Machine-learning estimates, not calculations

## α-Ge, interstitial H next to an extra, interstitial Li atom
ML-HSE06 results
binding energy (positive if they attract) (Fermi level at mid-gap): 0.77 eV

## rutile TiO2, substitutional indium on the titanium sublattice paired with an extra, interstitial cobalt atom
estimated HSE06 results
binding energy at E_F = the host's own trapped hole's level: 0.19 eV

## α-GaN, Ge on Ga's site next to interstitial Co
ML-estimated HSE06 results
binding energy (positive if they attract) (Ge_Ga(+1) + Co_i(+1) + 2 e⁻ → Ge_Ga–Co_i(0)): -0.36 eV

## diamond (C), Na_i defect in the first coordination shell of Be on the C sublattice
ML-predicted HSE06 results
reaction energy gain for Be_C(-2) + Na_i(+1) → Be_C–Na_i(-1): 3.11 eV